Estimated by a model fitted to DFT

{"compound": "monoclinic Ga2O3", "system": "pair made of an indium-on-gallium substitution and a silicon-on-oxygen substitution", "method": "surrogate hybrid DFT (HSE06)", "remark": "shallow levels aren't counted", "transition level (+2/0) above Ev [eV]": 2.5}
{"compound": "ZrHfO4", "space_group": "Pc", "system": "pair made of a sulfur-on-oxygen substitution and an yttrium-on-hafnium substitution, alloy in an ordered configuration", "method": "ML-predicted hybrid DFT (HSE06)", "remark": "shallow levels aren't counted", "transition level (-1/-3) above Ev [eV]": 5.53}